According to ML-r2SCAN+rVV10, the Pd (111)/Co-ended FeSi-type CoSi (111) interface (remark: this method failed a lab check) has an interfacial cleavage energy of 3.85 J/m2. According to ML-r2SCAN+rVV10, the Ni (111)/Al-ended 211 MAX-type Ti<sub>2</sub>AlC (0001) interface (remark: this method failed a lab check) has an interfacial cleavage energy of 4.23 J/m2. At the ML-r2SCAN+rVV10 level, the Mo (110)/B-type pentoxide-type Ta<sub>2</sub>O<sub>5</sub> (111) interface (remark: this method failed a lab check) shows an interfacial cleavage energy of 1.87 J/m2. At the ML-r2SCAN+rVV10 level, the Pt (001)/TaN-ended TaN (10−11) (tungsten carbide type) interface (remark: this method failed a lab check) shows an interfacial cleavage energy of 4.42 J/m2. According to ML-r2SCAN+rVV10, the Zn (0001)/Sr-ended orthorhombic perovskite-type SrHfO<sub>3</sub> (101) interface (remark: this method failed a lab check) has an interfacial cleavage energy of 0.90 J/m2. At the ML-r2SCAN+rVV10 level, the AgMg (110)/Sr-ended orthorhombic perovskite-type SrSnO<sub>3</sub> (010) interface (remark: this method failed a lab check) shows an interfacial cleavage energy of 0.84 J/m2. At the ML-r2SCAN+rVV10 level, the AgMg (110)/Sn-ended 211 MAX-type Zr<sub>2</sub>SnC (0001) interface (remark: this method failed a lab check) shows an interfacial cleavage energy of 1.94 J/m2. According to ML-r2SCAN+rVV10, the Pb (001)/C-ended antiperovskite-type Ti<sub>3</sub>AlC (111) interface (remark: this method failed a lab check) has an interfacial cleavage energy of 1.67 J/m2. According to ML-r2SCAN+rVV10, the Ti (0001)/anti-CdI2-type Nb<sub>2</sub>C (01−12) interface (remark: this method failed a lab check) has an interfacial cleavage energy of 4.34 J/m2. According to ML-r2SCAN+rVV10, the NiAl (110)/Si-ended A15-type Mo<sub>3</sub>Si (110) interface (remark: this method failed a lab check) has an interfacial cleavage energy of 3.15 J/m2. According to ML-r2SCAN+rVV10, the Ta (110)/X1 oxyorthosilicate-type La<sub>2</sub>SiO<sub>5</sub> (−101) interface (remark: this method failed a lab check) has an interfacial cleavage energy of 1.53 J/m2. At the ML-r2SCAN+rVV10 level, the Ti (0001)/thortveitite-type Y<sub>2</sub>Si<sub>2</sub>O<sub>7</sub> (110) interface (remark: this method failed a lab check) shows an interfacial cleavage energy of 1.85 J/m2. At the ML-r2SCAN+rVV10 level, the Ca (001)/SrO-ended cubic perovskite-type SrTiO<sub>3</sub> (001) interface (remark: this method failed a lab check) shows an interfacial cleavage energy of 1.20 J/m2. According to ML-r2SCAN+rVV10, the In (101)/Li-ended γ-LiAlO2-type LiAlO<sub>2</sub> (101) interface (remark: this method failed a lab check) has an interfacial cleavage energy of 0.51 J/m2. According to ML-r2SCAN+rVV10, the Sr (111)/calcium hexaboride-type LaB<sub>6</sub> (111) interface (remark: this method failed a lab check) has an interfacial cleavage energy of 1.31 J/m2. At the ML-r2SCAN+rVV10 level, the Rh (001)/ZrO<sub>2</sub> (100) (polar orthorhombic hafnia type) interface (remark: this method failed a lab check) shows an interfacial cleavage energy of 1.85 J/m2. According to ML-r2SCAN+rVV10, Ir(111) on RuSi(110) (caesium chloride structure) (remark: this method failed a lab check) has an interfacial cleavage energy of 4.57 J/m2. According to ML-r2SCAN+rVV10, the V (110)/rhenium trioxide-type ReO<sub>3</sub> (110) interface (remark: this method failed a lab check) has an interfacial cleavage energy of 4.59 J/m2. At the ML-r2SCAN+rVV10 level, RuAl(110) on Pd2Si(11−21) (Fe2P structure) (remark: this method failed a lab check) shows an interfacial cleavage energy of 3.56 J/m2. According to ML-r2SCAN+rVV10, the Cd (0001)/ThH2-type Pt<sub>2</sub>Si (101) interface (remark: this method failed a lab check) has an interfacial cleavage energy of 1.87 J/m2. At the ML-r2SCAN+rVV10 level, the Au (111)/TiAl-ended antiperovskite-type Ti<sub>3</sub>AlC (001) interface (remark: this method failed a lab check) shows an interfacial cleavage energy of 3.24 J/m2. According to ML-r2SCAN+rVV10, the Re (0001)/Al-ended 312 MAX-type Ti<sub>3</sub>AlC<sub>2</sub> (0001) interface (remark: this method failed a lab check) has an interfacial cleavage energy of 4.22 J/m2. At the ML-r2SCAN+rVV10 level, Sc(0001) on Li3PO4(110) (lithiophosphate structure) (remark: this method failed a lab check) shows an interfacial cleavage energy of 0.89 J/m2. According to ML-r2SCAN+rVV10, the Sc (0001)/rock salt-type NbC (001) interface (remark: this method failed a lab check) has an interfacial cleavage energy of 3.31 J/m2.